Task: estimate the ML-r2SCAN result for a Sn3Ru/ZrO2 stack (remark: a learned potential made the glass).
Answer: unrelaxed work of separation 0.35 J/m²

Q: What does ML-r2SCAN give for a Sr3W/ZrO2 stack (remark: a learned potential made the glass)?
A: The unrelaxed work of separation is 3.10 J/m².